# Machine-learning estimates for real and hypothetical materials (not first-principles results)

At the ML-r2SCAN meta-GGA level, the (Cu_Ta + Ta_Cu) defect complex in Ta3Cu20B6 in No. 225 (charge: 0) shows an energy to exchange two nearby atoms of 1.51 eV.
According to ML-r2SCAN meta-GGA, amorphous As52Y40Ti8 oxynitride with 14% N (remark: a learned potential made the glass) has a formation energy of -2.56 eV/atom.
According to ML-r2SCAN meta-GGA, amorphous 40.8Ta2O5–40.8SiO2–18.3BaO (mol%) (remark: a learned potential made the glass) has a static dielectric constant of 12.5.
According to ML-r2SCAN+rVV10 with HSE06 band edges, I4/mmm ZrAl3(101) on R-3c Ga2O3(01-12) (remark: this method failed a lab check) has an electron barrier of 0.53 eV.